Surrogate-model predictions

formula; functional; remark; ideal work of separation (W_sep) [J/m2]
Pm-3m ZrRh3(100) on P4/nmm ZrS(001); ML-predicted r²SCAN+rVV10; -; 2.44
I4/mmm MoSi2(101) on Immm Ti3B4(001); ML-predicted r²SCAN+rVV10; -; 3.96
Fm-3m NdSe (100)/Fm-3m TbAs (100); ML-predicted r²SCAN+rVV10; -; 1.57
P63/mmc Mg(0001) on F-43m InP(111)B; ML-predicted r²SCAN+rVV10; this method failed a lab check: work of separation; 1.34
I41md NbAs(001) on P42/mnm MgH2(100); ML-predicted r²SCAN+rVV10; this method failed a lab check: work of separation; 2.4
Pnma MoO3(100) on F-43m NbFeSb(100); ML-predicted r²SCAN+rVV10; -; 2.1
I-43d Y2C3 (100)/P-4m2 AlInAs2 (001) [zincblende (100)]; ML-predicted r²SCAN+rVV10; this method failed a lab check: work of separation; 1.96
I4/mmm Pt2Si(100) on I4/mmm TiAl3(001); ML-predicted r²SCAN+rVV10; -; 3.72
I4/mcm Hf2Si (001)/Fm-3m PtIn2 (110); ML-predicted r²SCAN+rVV10; -; 3.11
Fm-3m Rh(100) on I41/amd YSi2(001); ML-predicted r²SCAN+rVV10; -; 4.94
P63/mcm Zr5Si3 (10-10)/Pnma SrSnO3 (001); ML-predicted r²SCAN+rVV10; this method failed a lab check: work of separation; 3.62
I4/mmm In (110)/Pm-3m NbRh3 (100); ML-predicted r²SCAN+rVV10; -; 3.41
C2/m CuAl (10-1)/P63/mmc Ru (0001); ML-predicted r²SCAN+rVV10; -; 4.01
Pm-3m HoMg (100)/Fm-3m ScSe (100); ML-predicted r²SCAN+rVV10; -; 1.75
Pm-3m NbIr3 (111)/P63/mmc AlTi4N3 (0001); ML-predicted r²SCAN+rVV10; -; 5.85
P63/mmc Os (10-10)/Pm-3m SmRh (100); ML-predicted r²SCAN+rVV10; -; 4.65